O-doped Au at 550 K; ML-r2SCAN meta-GGA; GB segregation free energy -0.38 eV